Surrogate-model predictions for possibly hypothetical materials

Calculations on an antimony dopant on a rhodium site (SbRh) in rhombohedral RhCuO$_2$ (space group R$\bar{3}$m) (in the growth that favours it most) with ML-r²SCAN with HSE06 band edges (remark: further charges may be stable) yield a formation energy (E$_F$ = E$_g$/2) of 1.8 eV.
Calculations on a zirconium-on-niobium antisite defect (ZrNb) in monoclinic Nb$_2$ZrZnO$_8$ (space group P2) (in the growth that favours it most) with ML-r²SCAN with HSE06 band edges (remark: further charges may be stable) yield a formation energy (E$_F$ = E$_g$/2) of -0.1 eV.